These calculated values have been blurred a little, so none is exact

Q: What does approximate HSE06 give for Sr on Hf's site next to W on Hf's site in monoclinic HfO2 (P21/c) (remark: the host may rearrange around Sr_Hf–W_Hf(+2); the host may rearrange around Sr_Hf(+2))?
A: The binding energy at E_F = the host's own trapped hole's level is 0.15 eV.